* amorphous Al70Ba19Nb11 oxide: ML-r2SCAN+rVV10 (remark: a learned potential made the glass) formation energy -3.22 eV/atom
* junction between In₀.₆₈₇₅Ga₀.₃₁₂₅As₀.₈₁₂₅P₀.₁₈₇₅ and ZnS₁₋ₓTeₓ (x = 0.6875) on InP(001): ML-HSE06+SOC (remark: this method failed a lab check) electron barrier from the first layer into the second 0.95 eV
* FeSr₄SbO₈ in Cmmm, No. 65: ML-r2SCAN+U bulk modulus 123 GPa
* ZnMg₃CsP₃ in Pmm2, No. 25: ML-r²SCAN hole mass 1.07 m_e